Estimated by a model fitted to DFT

At the ML-estimated r²SCAN+rVV10 level, P-4m2 InGaAs2(001) [zincblende (100)] on F-43m InAs(100) shows a W_sep of 2.03 J m⁻². According to ML-estimated r²SCAN+rVV10, cubic CdSe(100) on an YNiSb(100) substrate has a W_sep of 1.64 J m⁻².